{"compound": "amorphous Nb95Al5 oxynitride with 90% N", "method": "ML-r2SCAN+rVV10", "remark": "a learned potential made the glass", "density [g cm⁻³]": 5.19}
{"compound": "K2SnTe3(02-1) surface", "space_group": "P-1", "method": "ML-r2SCAN", "surface energy per unit area [J/m^2]": 0.15}
{"compound": "Ti3Hf2Au4N3", "space_group": "P63mc", "system": "(10-10) surface", "method": "ML-r2SCAN", "surface energy per unit area [J/m^2]": 1.59}
{"compound": "Ga(010) on a Sn-terminated Zr2SnC(0001) substrate", "method": "ML-r2SCAN+rVV10", "remark": "this method failed a lab check", "separation work [J/m^2]": 1.86}
{"compound": "Ga4TiSe8", "space_group": "C2/m", "method": "ML-GW (G₀W₀@r2SCAN)", "estimated energy band gap [eV]": 1.00}
{"compound": "Tl(0001) on an AlF3(10−10) substrate", "method": "ML-r2SCAN+rVV10", "remark": "this method failed a lab check", "separation work [J/m^2]": 0.19}
{"compound": "P21/c SrBiO3(011) on R-3m NiBr2(0001)", "method": "ML-r2SCAN+rVV10 with HSE06 band edges", "valence band offset (film relative to the substrate) [eV]": 1.86}
{"compound": "InAl3Sb3As(11-20) surface", "space_group": "P6_3mc", "method": "ML-r2SCAN", "IP [eV]": 5.12}
{"compound": "Fm-3m GdSb(100) on Fd-3m Ge(111)", "method": "ML-r2SCAN+rVV10", "remark": "this method failed a lab check", "ideal work of separation (W_sep) [J/m^2]": 1.32}
{"compound": "MoS2 monolayer on a VN(100) electrode", "method": "ML-r2SCAN+rVV10", "unrelaxed W_sep [J/m^2]": 0.68}
{"compound": "ZrCuSn", "space_group": "I4/mmm", "system": "(110) surface", "method": "ML-PBEsol", "surface energy per unit area [J/m^2]": 1.43}
{"compound": "InIr2Si2", "space_group": "I4/mmm", "method": "ML-r2SCAN", "ΔE_f [eV atom⁻¹]": -0.54}